an ML model of a learned potential gives AlSiOxNy glass (Al:Si = 60:40, O:N = 80:20) a ρ of 2.77 g cm⁻³. an ML model of a learned potential gives amorphous Sb23Si19S46Se12 a ρ of 3.10 g cm⁻³. an ML model of a learned potential gives La0.42Si0.34Y0.24O1.67 glass a ρ of 4.93 g cm⁻³. an ML model of a learned potential gives amorphous Ge38As6Si10Se38S8 a ρ of 4.14 g cm⁻³. an ML model of a learned potential gives Ti0.56Sr0.33Si0.11O1.67 glass a ρ of 4.16 g cm⁻³. an ML model of a learned potential gives Ge0.24Si0.19Te0.52S0.05 glass a ρ of 4.54 g cm⁻³. an ML model of a learned potential predicts that Si0.85Ta0.15O2.075 glass has a ρ of 2.93 g cm⁻³. an ML model of a learned potential predicts that amorphous Ge21Ga11As9Se35Te24 has a ρ of 4.79 g cm⁻³. an ML model of a learned potential gives amorphous Ge31Si15Te54 a ρ of 4.88 g cm⁻³. an ML model of a learned potential gives Te0.33Se0.67 glass a ρ of 4.78 g cm⁻³. an ML model of a learned potential gives Al0.81Si0.16Ta0.03O1.61 glass a ρ of 3.04 g cm⁻³. an ML model of a learned potential predicts that As0.11Sb0.11S0.78 glass has a ρ of 2.83 g cm⁻³.